These calculated values have been blurred a little, so none is exact

Compound; Symmetry; Case; Functional; Remark; Result
cubic In2O3; -; Mg at a site normally held by In adjacent to the Mo-on-In substitution; approximate HSE06; at or just beyond a band edge in HSE06; transition level above valence band (+1/0) 2.44 eV
c-Si; -; one Ge atom in place of a host Si atom immediately neighbouring Pt at a site normally held by Si; approximate HSE06; -; position of the +1/0 level above the VBM -0.48 eV
monoclinic HfO2; P21/c; In on Hf's site next to N on O's site; approximate HSE06; -; transition level above valence band (+3/+1) 1.45 eV
MgO; Fm-3m; Mg vacancy; approximate HSE06; -; (0/-1) level measured from the valence band maximum 0.59 eV
cubic GaAs; -; Ga substituting for As; approximate HSE06; -; position of the -1/-2 level above the VBM 0.67 eV
rutile GeO2; -; V_Ge vacancy; approximate HSE06; v_Ge can rearrange into a lower defect; -2/-3 charge-state transition energy above the VBM 1.94 eV
zinc-blende SiGe; -; nearest-neighbour configuration of the Si monovacancy and the As-on-Si substitution, an ordered alloy; approximate HSE06; "As_Si–v_Si(-2) can rearrange into a lower defect; As_Si–v_Si(-3) can rearrange into a lower defect"; -2/-3 ionization level above the VBM 0.71 eV
Hf0.5Zr0.5O2 in hafnia's polar orthorhombic form, with Hf and Zr in alternate (001) planes; -; one Ti atom in place of a host Hf atom next to C occupying one O site; approximate HSE06; some electrons of C_O–Ti_Hf(-3) may be the host's own; -2/-3 charge-state transition energy above the VBM 5.09 eV